Q: What does ML-r2SCAN+rVV10 give for Sn-Zr-Zn-O glass (cation ratio Sn:Zr:Zn = 72:21:7) (remark: a learned potential made the glass)?
A: The density is 6.3 g/cm³.

Task: estimate the ML-r2SCAN+rVV10 result for Si-Mg-Ge-O glass (cation ratio Si:Mg:Ge = 62:33:5) (remark: a learned potential made the glass).
Answer: density 2.7 g/cm³

Q: What does ML-r2SCAN+rVV10 give for In-Al-Sn-O glass (cation ratio In:Al:Sn = 51:30:19) (remark: a learned potential made the glass)?
A: The density is 5.9 g/cm³.

Task: estimate the ML-r²SCAN result for aluminum-germanium-boron glass (38 at.% Al, 45 at.% Ge and 17 at.% B) (remark: a learned potential made the glass).
Answer: density 4.4 g/cm³

Q: What does ML-r2SCAN+rVV10 give for Si27.1Nb10.5O26.2N36.2 glass (remark: a learned potential made the glass)?
A: The density is 3.6 g/cm³.

Q: What does ML-r2SCAN+rVV10 give for amorphous Ca69Ni31 oxide (remark: a learned potential made the glass)?
A: The density is 3.6 g/cm³.

Task: estimate the ML-r2SCAN+rVV10 result for Zn-Hf-Mg-O glass (cation ratio Zn:Hf:Mg = 49:26:25) (remark: a learned potential made the glass).
Answer: density 6.3 g/cm³

Task: estimate the ML-r2SCAN+rVV10 result for Ti/Al-doped HfO2 glass (14 cation % Ti and 8 cation % Al) (remark: a learned potential made the glass).
Answer: density 8.4 g/cm³